Machine-learning estimates, not calculations

At the surrogate r2SCAN+rVV10 level, the MoO$_{2}$(101) [P4$_{2}$/mnm]/FeNi$_{3}$(110) [Pm-3m] interface shows a work of separation of 2.6 J/m². According to surrogate r2SCAN+rVV10, the Co$_{2}$B(101) [I4/mcm]/AlAs(111)B [F-43m] interface (remark: this method failed a lab check: work of separation) has a work of separation of 2.4 J/m².